Approximate values from a learned model for known or invented materials (not simulated directly):

According to ML-DFT (r2SCAN), Au with Ru in solid solution (800 K) has a free energy change per solute atom on segregation from the bulk to grain boundaries of -0.1 eV. According to ML-DFT (r2SCAN), trigonal CaSbAsO6 (space group P312, no. 149) (remark: without LO-TO splitting) has a highest Γ-point phonon frequency of 709 cm-1. At the ML-DFT (r2SCAN) level, hexagonal Hf5TiMnC5 (hafnium titanium manganese carbide) (space group P-6, no. 174) shows a heat of formation of -0.9 eV atom⁻¹. According to ML-r2SCAN+rVV10, 1L Sb2Te3 on a V(110) electrode has an energy per unit area to separate the interface into unrelaxed slabs of 3.9 J/m². According to ML-hybrid DFT (HSE06), orthorhombic BaCa2H6 (barium calcium hydride) (space group Immm, no. 71) has a predicted energy band gap of 2.7 eV. According to ML-r2SCAN+D3, amorphous Ge18Sb14Si25Se27S16 (remark: a learned potential made the glass) has an energy of formation of -0.2 eV atom⁻¹. At the ML-DFT (r2SCAN) level, monoclinic BiSb3 (bismuth antimonide) (space group P2_1/m, no. 11) shows an intraband plasma frequency of 1.9 eV. At the ML-r2SCAN+U level, trigonal Na2NiTeO6 (space group P-31c, no. 163) shows a heat of formation of -1.4 eV atom⁻¹. At the ML-hybrid DFT (HSE06) level, the (010) surface of RuSnTe (space group P21/c) (from the bulk band edges) shows an ionization energy of 5.0 eV. According to ML-hybrid DFT (HSE06), monoclinic dimagnesium diphosphate (space group C2/c, no. 15) has a predicted energy band gap of 7.6 eV. At the ML-DFT (r2SCAN) level, rhombohedral Ni3GeO8 (space group R-3m, no. 166) shows a predicted energy band gap of 1.3 eV. According to an ML model of the study of adsorption in HSE06 (starting from r2SCAN's structures), the (001) facet of triclinic Al5IrSi3O15 (space group P-1, no. 2) has a ΔE_H* (HSE06) of -0.2 eV. At the ML-HSEsol level, orthorhombic Cs2Be3S4 (cesium beryllium sulfide) (space group Ibam, no. 72) (remark: without LO-TO splitting) shows a highest Γ-point phonon frequency of 636 cm-1. According to ML-r2SCAN+rVV10, the (100) surface of AgGeSeS2 (space group C2/m) has a work function Φ of 5.5 eV. At the ML-r2SCAN with HSE06 band edges level, La vacancy in NaLaCr2O8 (space group I-4m2) (remark: further charges may be stable) shows a (+1/0) defect level above the top of the valence band of 1.2 eV. According to ML-r2SCAN and r2SCAN+rVV10, BaMg2P2 (space group P-3m1) has a high-frequency dielectric constant of 7.3. At the ML-r2SCAN with HSE06 band edges level, cobalt incorporated on the zirconium sublattice in pyrochlore-type lanthanum zirconium oxide (remark: further charges may be stable) shows a (0/-1) defect level above the top of the valence band of 2.0 eV. At the ML-DFT (r2SCAN) level, trigonal intermetallic Cu2Zn (space group P-3m1, no. 164) shows an intraband plasma frequency of 9.3 eV. According to ML-hybrid DFT (HSE06), the (011) facet of orthorhombic intermetallic Ba2MgBi2 (space group Ibam, no. 72) (from the bulk band edges) has an ionization energy of 3.5 eV. According to ML-DFT (r2SCAN), a neutral Hf vacancy in MgHfIr2 (space group Fm-3m) (Hf-rich) has a formation enthalpy of 5.1 eV. At the ML-r2SCAN+rVV10, from the Fermi surface level, orthorhombic BaLaPt2As2 (barium lanthanum platinum arsenide) (space group Amm2, no. 38) shows a directionally averaged Drude plasma energy of 3.0 eV. At the ML-DFT (r2SCAN) level, the (210) facet of cubic Ba6SnO8 (barium tin oxide) (space group Fm-3m, no. 225) shows a surface energy σ of 0.6 J/m². At the ML-DFT (r2SCAN) level, cubic Ge3Te2O12 (space group Ia-3d, no. 230) shows a shear modulus of 68 GPa. At the ML-SCAN level, triclinic Na3LiSc2Bi2S8 (space group P-1, no. 2) shows a predicted energy band gap of 2.1 eV.